# ML estimates (not first-principles results)

Compound; Space group; Case; Theory; Result
SrSb4O6; No. 123; (001) facet; ML-RPBE; adsorption energy of atomic nitrogen at the GGA-RPBE level 1.85 eV
PdTc9As19Te; No. 6; (10-1) facet; ML-RPBE; adsorption energy of atomic oxygen at the GGA-RPBE level 0.66 eV
Pt2CuAl4; No. 166; (01-12) facet; ML-RPBE; adsorption energy of atomic nitrogen at the GGA-RPBE level 0.37 eV
Th3OsC3; No. 123; (112) facet; ML-r2SCAN; DFT-r2SCAN adsorption energy of atomic hydrogen -0.97 eV
Ca2LaFe2GaO8; No. 6; (001) facet; ML-RPBE; adsorption energy of atomic nitrogen at the GGA-RPBE level 1.73 eV
Co3ZnN; No. 221; (210) facet; ML-RPBE; *NH3 adsorption energy ΔE from RPBE -0.80 eV
Ta2NbRu3; No. 123; (110) facet; ML-r2SCAN; DFT-r2SCAN adsorption energy of atomic hydrogen -0.97 eV
Pd2Au3Zn4; No. 12; (041) facet; an ML model of the study of adsorption in HSE06+D4 (starting from r2SCAN's structures); O* adsorption energy ΔE_ads (hybrid DFT, HSE06+D4) 1.18 eV